Values estimated by a neural network for known or invented materials (not calculations):

Al(110) [Fm3̄m] on top of LaGaO₃(001) [Pnma] was studied in ML-r2SCAN+rVV10 with HSE06 band edges (remark: this method failed a lab check), where its electron barrier equals 1.7 eV.

Within ML-r2SCAN+rVV10, an Ag₂BaSnSe₄(010) [I222]/Ti(0001) [P6₃/mmc] stack (remark: this method failed a lab check) is found to have a work of separation of 2.7 J/m².

Sb on Se's site in SiSeS in P3221 was studied in ML-r2SCAN+rVV10 with HSE06 band edges (remark: further charges may be stable), where its transition level above valence band (0/-1) equals 2.0 eV.

the K₂O(111) [Fm3̄m]/AlP(110) [F4̄3m] interface was studied in ML-r2SCAN+rVV10 with HSE06 band edges, where its valence offset (film less substrate) equals 1.3 eV.

Within ML-DFT-r2SCAN, S dissolved in Al at 550 K is found to have a free energy of segregation to grain boundaries of -1.1 eV.

Within ML-r2SCAN+rVV10, melt-quenched amorphous Si₀.₄₁B₀.₁₂N₀.₂₈H₀.₁₉ (mass density 1.827 g cm⁻³) (remark: a learned potential made the glass) is found to have a Young's modulus of 71 GPa.

Within ML-DFT-r2SCAN, PaY₄Te₈(101̄4) in R3̄m, rhombohedral is found to have a surface energy of 0.4 J/m2.

La3S4 on Ge(001) was studied in ML-DFT-r2SCAN, where its interface energy equals 0.7 J/m².

melt-quenched amorphous HfO₂-doped Al₂O₃ (23 mol% HfO₂) was studied in ML-r2SCAN+rVV10 (remark: a learned potential made the glass), where its formation energy equals -3.3 eV/atom.

Within an ML model of the study of adsorption in HSE06+D4 (starting from r2SCAN+rVV10's structures), Mg₆Sc₃Co₃Sb₅As₂(101) in Pnma, orthorhombic is found to have an adsorption energy of CO by HSE06+D4 of -2.2 eV.

Within ML-r2SCAN+rVV10, Y(0001) bonded to MoSi₂(001) (molybdenum disilicide structure) (remark: this method failed a lab check) is found to have a work of separation of 3.6 J/m².

Within ML-DFT-r2SCAN, Ba₂RaSi₃O₉ in Imma, orthorhombic is found to have a static dielectric constant of 10.

TiOs in contact with O-terminated diamond(111) was studied in ML-r2SCAN with HSE06 band edges (remark: this method failed a lab check), where its electron barrier equals 3.7 eV.

In0.1875Ga0.8125P/In0.5625Al0.4375P on Zn0.625Cd0.375S0.125Se0.875(110) was studied in ML-HSE06 + SOC (remark: this method failed a lab check), where its hole barrier from the first layer into the second equals 0.4 eV.

melt-quenched amorphous Al₀.₇₃Te₀.₁₇Sr₀.₁O₁.₀₄N₀.₃₃ was studied in ML-r2SCAN with HSE06's shift (remark: a learned potential made the glass; this method failed a lab check), where its estimated Tauc gap equals 3.9 eV.

Within ML-r2SCAN+rVV10 with HSE06 band edges, Sb(0001) bonded to CaTiO₃(100) (orthorhombic perovskite structure) is found to have an electron barrier of 0.7 eV.

Within ML-r2SCAN with HSE06's shift, melt-quenched amorphous Se₅₀Ge₂₀Te₁₇S₁₃ (remark: a learned potential made the glass; this method failed a lab check) is found to have an estimated Tauc gap of 1.4 eV.

a PbS(100) [Fm3̄m]/RuSb₂(010) [Pnnm] stack was studied in ML-r2SCAN+rVV10 (remark: this method failed a lab check), where its work of separation equals 0.5 J/m².

Pm-3m ScAl3(110) on I4/mmm La2O2Te(103) was studied in ML-r2SCAN+rVV10 (remark: this method failed a lab check), where its work of separation equals 1.2 J/m².

Ta₂Cr in I4/mmm, tetragonal was studied in ML-DFT-r2SCAN, where its estimated band gap equals 0.0 eV.

Within ML-DFT-r2SCAN, the (010) surface of Sr2NbN3 in Cmce (from the bulk band edges) is found to have an ionization energy of 2.6 eV.

Within ML-DFT-r2SCAN, CaIn₂HfO₆ in R3, rhombohedral is found to have a mean electron effective mass of 0.4 m_e.

Within ML-DFT-HSE06, Li₂MgSiTe₃Se(010) in Pna2₁, orthorhombic (from the bulk band edges) is found to have an ionization energy of 6.0 eV.

Ca₂PdPt in P4/mmm, tetragonal was studied in ML-DFT-r2SCAN, where its bulk modulus equals 69 GPa.